# Values estimated by a neural network for possibly hypothetical materials

ML-DFT-r2SCAN predicts that an amorphous SiO2/HfO2 gate stack with 50% Dy–50% Te oxide dipole layer (remark: a learned potential made the glass; this method failed a lab check; the HfO2 is largely crystalline) has a ΔV_T of -0.48 V.
ML-DFT-r2SCAN gives CaIn2Se4 (I-4, No. 82) an ion-clamped dielectric constant (r²SCAN) of 5.6.
ML-DFT-r2SCAN predicts that Ge5Nb (P-1, No. 2) has an estimated energy band gap of 0.0 eV.
ML-DFT-r2SCAN predicts that AuInGeS3 (Cmcm) has an isotopically pure average lattice thermal conductivity at 300 K (r2SCAN, BTE) of 1.4 W m⁻¹ K⁻¹.
ML-DFT-r2SCAN gives a Ti3Al/a-HfSiO4 gate stack (remark: a learned potential made the glass; this method failed a lab check) an effective work function (EWF) of 3.9 eV.
ML-DFT-HSE06 predicts that MnGa2PO8 (Cmmm) has an estimated energy band gap of 0.0 eV.
ML-DFT-r2SCAN predicts that Y2NF (R-3m) has a shear modulus of 59 GPa.
ML-r²SCAN on a learned potential's paths gives Si migration by the vacancy mechanism in Th2CoSi3 (Fmmm) (path: the easiest) a diffusion energy barrier of 1.4 eV.
ML-r²SCAN+rVV10 gives CsK2Sc15Te21 (P-31m, No. 162) an estimated energy band gap of 0.0 eV.
ML-DFT-r2SCAN predicts that Mg in Ti at 500 K has a ΔG_seg at grain boundaries of -0.2 eV.
ML-r²SCAN+rVV10 predicts that a Rh(001)/CaF2(110) stack (remark: this method failed a lab check) has an interfacial work of separation of 0.7 J/m^2.
ML-r²SCAN+rVV10 predicts that Bi2Ge3P2TeZr (P4/nmm, No. 129) has a shear modulus of 30 GPa.